Estimated by a model fitted to DFT

Crystal	Theory	Remark	Result
YGa2(11-20)/thallium(10-11) interface	surrogate r2SCAN+rVV10	-	work per unit area to separate the interface into two free surfaces 1.33 J/m^2
indium(I) iodide (001)/calcium chromate (100) interface	surrogate r2SCAN+rVV10	-	work per unit area to separate the interface into two free surfaces 0.52 J/m^2
nickel disilicide (110)/ZrW2(111) interface	surrogate r2SCAN+rVV10	-	work per unit area to separate the interface into two free surfaces 4.46 J/m^2
sodium(110)–tungsten monoboride (110) (α-MoB type) interface	surrogate r2SCAN+rVV10	this method has passed no lab check, and failed one on pairs that react	reversible work per unit area to separate the interface into two free surfaces 1.49 J/m^2
iridium(111)–nickel germanide (011) (MnP type) interface	surrogate r2SCAN+rVV10	this method has passed no lab check, and failed one on pairs that react	reversible work per unit area to separate the interface into two free surfaces 3.11 J/m^2
P4/mmm TiAl(101) on Cmce Ga(001)	surrogate r2SCAN+rVV10	-	work per unit area to separate the interface into two free surfaces 2.59 J/m^2
C2/m Ni3Sn4(001) on Pbca ZnSb(010)	surrogate r2SCAN+rVV10	this method failed a lab check: work of separation	work per unit area to separate the interface into two free surfaces 1.22 J/m^2
SrNbO3(010)/Ni3Sn4(001) interface	surrogate r2SCAN+rVV10	-	work per unit area to separate the interface into two free surfaces 1.76 J/m^2
nickel ditelluride (0001)/gold(100) interface	surrogate r2SCAN+rVV10	-	work per unit area to separate the interface into two free surfaces 1.33 J/m^2
β-W(110)/cuprous oxide (110) interface	surrogate r2SCAN+rVV10	this method failed a lab check: work of separation	work per unit area to separate the interface into two free surfaces 4.03 J/m^2
arsenic telluride (100)/copper zinc silicon sulfide (110) interface	surrogate r2SCAN+rVV10	-	work per unit area to separate the interface into two free surfaces 0.28 J/m^2
Ru7B3(11-20)/iridium(111) interface	surrogate r2SCAN+rVV10	-	work per unit area to separate the interface into two free surfaces 5.03 J/m^2
C2/m Ni3Sn4(100) on Fm-3m MgO(100)	surrogate r2SCAN+rVV10	this method failed a lab check: work of separation	work per unit area to separate the interface into two free surfaces 1.06 J/m^2
P-3m1 TiTe2(0001) on Pm-3m BaMoO3(111)	surrogate r2SCAN+rVV10	-	work per unit area to separate the interface into two free surfaces 1.6 J/m^2
lead(001)–Ta-terminated ditantalum boride (001) (CuAl2 type) interface	surrogate r2SCAN+rVV10	this method has passed no lab check, and failed one on pairs that react	reversible work per unit area to separate the interface into two free surfaces 2.44 J/m^2
Fm-3m Rh2P(111) on I4/mmm Ca2ZnN2(110)	surrogate r2SCAN+rVV10	this method failed a lab check: work of separation	work per unit area to separate the interface into two free surfaces 1.77 J/m^2